Task: estimate the ML-r²SCAN+rVV10 and PBEsol+U result for monoclinic YPSe₃S in C2/m, #12.
Answer: ion-clamped dielectric constant 6.56

Q: What does ML-r²SCAN+rVV10 give for orthorhombic Ca₅Be₂As₃F₅ in Fmmm, #69 (remark: without LO-TO splitting)?
A: The highest optical phonon frequency at Γ is 665 cm^-1.